Machine-learning estimates, not calculations

Task: estimate the ML-estimated r²SCAN+rVV10 result for a film of cubic Cu3Au (100) on cubic GaN (110) (remark: this method failed a lab check: work of separation).
Answer: work per unit area to separate the interface into two free surfaces 2.13 J m-2

Q: What does ML-estimated r²SCAN+rVV10 give for a film of B2 ErMg (100) on cubic Mg2Ge (110) (remark: this method failed a lab check: work of separation)?
A: The work per unit area to separate the interface into two free surfaces is 1.91 J m-2.